Estimated by a model fitted to DFT

{"compound": "cadmium(II) telluride (CdTe)", "system": "Cd vacancy complexed with Cd-site Ag", "method": "ML-DFT-HSE06", "binding energy of the complex (Ag_Cd′ + V_Cd′ → (Ag_Cd-V_Cd)′′, isolated defects minus complex) [eV]": -0.05}
{"compound": "cubic yttrium sesquioxide", "space_group": "Ia-3", "system": "interstitial Cu atom complexed with O-site Se", "method": "ML-predicted DFT-HSE06", "binding energy of the complex (Se_O× + Cu_i•• → (Se_O-Cu_i)••, isolated defects minus complex) [eV]": 0.5}
{"compound": "HfZrO4", "space_group": "Pc", "system": "Mn on Hf's site next to a vacancy of O, an ordered alloy", "method": "estimated DFT-HSE06", "binding energy of the complex (neutral pair from neutral constituents, isolated defects minus complex) [eV]": 4.3}
{"compound": "wurtzite GaN", "space_group": "P63mc", "system": "As on N's site next to F on N's site", "method": "surrogate DFT-HSE06", "binding energy of the complex (EF at midgap, isolated defects minus complex) [eV]": 0.21}
{"compound": "elemental silicon (Si)", "system": "substitutional Se impurity complexed with a substitutional Ag impurity", "method": "surrogate DFT-HSE06", "binding energy of the complex (Ag_Si′ + Se_Si• → (Ag_Si-Se_Si)×, isolated defects minus complex) [eV]": 2.13}
{"compound": "gallium monophosphide (GaP)", "system": "interstitial Zr (Zr_i) diffusion, charge state +2", "method": "estimated DFT-HSE06", "migration barrier [eV]": 1.79}
{"compound": "zinc monoselenide (ZnSe)", "system": "interstitial Be atom complexed with Zn-site In", "method": "ML-estimated DFT-HSE06", "binding energy of the complex (neutral pair from neutral constituents, isolated defects minus complex) [eV]": 0.24}
{"compound": "zinc telluride (ZnTe)", "system": "interstitial Mo (Mo_i) diffusion, charge state 0", "method": "estimated DFT-HSE06", "migration barrier [eV]": 1.06}
{"compound": "zinc monoxide (ZnO)", "system": "Zn-site Li complexed with O-site As", "method": "estimated DFT-HSE06", "binding energy of the complex (neutral pair from neutral constituents, isolated defects minus complex) [eV]": 1.96}
{"compound": "cubic boron nitride", "system": "B-site Sc complexed with B-site As", "method": "estimated DFT-HSE06", "binding energy of the complex (As_B•• + Sc_B× → (As_B-Sc_B)••, isolated defects minus complex) [eV]": 0.06}
{"compound": "rutile tin(IV) oxide", "system": "Sn vacancy complexed with O-site C", "method": "ML-predicted DFT-HSE06", "binding energy of the complex (neutral pair from neutral constituents, isolated defects minus complex) [eV]": 7.64}
{"compound": "monoclinic hafnium(IV) oxide", "system": "interstitial N (N_i) diffusion, charge state +3", "method": "ML-estimated DFT-r2SCAN", "migration barrier [eV]": 1.84}